We used a machine-learned model to estimate what the named method would give for every value below; these are not calculations or measurements. Some random noise has been added.

Modelling Zn occupying one Si site in the first coordination shell of the Al interstitial in SiO2 with surrogate HSE06, one finds that the neutral-pair binding energy is 10.1 eV.
Using surrogate HSE06, we find that the pair binding strength (energy by which the neutral pair lies below its separate neutral constituents) for a pair of adjacent defects in C (Fd-3m) comprising F at an interstitial site and F substituting for C is 7.0 eV.
Estimated binding energy (separated minus paired, all defects neutral) for the C_B substitutional defect and a single Pd interstitial on neighbouring sites in BN (F-43m) (surrogate HSE06): 2.7 eV.
For reference, the surrogate HSE06 pair binding energy (neutral charge states, negative if unbound) for a defect pair in tetragonal SrTiO3 with the La-on-Ti substitution next to the Au-on-Ti substitution is about 0.0 eV.
Property: binding energy (energy released when two neutral defects form a neutral pair); system: Re substituting for W as a nearest neighbour of Cl occupying one Se site in monolayer WSe2; surrogate HSE06 value: about 1.0 eV.
Density functional theory with surrogate HSE06 puts the neutral-pair binding energy for hafnon, HfSiO4 with Sc on the Si sublattice sitting right next to a vacancy on the Hf sublattice at 1.95 eV.
Turning to one O atom in place of a host Se atom paired with one Nb atom in an interstitial position at nearest-neighbour distance in ZnSe (F-43m), the surrogate HSE06 neutral-state binding energy amounts to 1.6 eV.
Note on the Te-on-As substitution next to a single Cl atom replacing As in AlAs: pair binding energy (energy of the isolated neutral defects minus that of the neutral pair) with surrogate HSE06 is 0.14 eV.
